Estimated by a model fitted to DFT

| Formula | Space group | System | Method | Remark | Result |
|---|---|---|---|---|---|
| h-BN | P63/mmc | Mg on B's site next to interstitial Ni | ML-estimated HSE06 | shallow levels aren't counted | transition level above valence band (+1/0) 1.93 eV |
| sapphire (Al$_2$O$_3$) | - | defect pair of a substitutional Re impurity at the Al site and interstitial Al | surrogate HSE06 | shallow levels aren't counted | transition level above valence band (0/-1) 7.06 eV |
| monoclinic HfO$_2$ | - | defect pair of a substitutional Ba impurity at the Hf site and interstitial O | ML-predicted HSE06 | shallow levels aren't counted | transition level above valence band (0/-2) 1.88 eV |
| 4H-SiC | - | defect pair of a substitutional B impurity at the Si site and a substitutional Cl impurity at the Si site | ML-HSE06 | shallow levels aren't counted | transition level above valence band (+2/+1) 1.28 eV |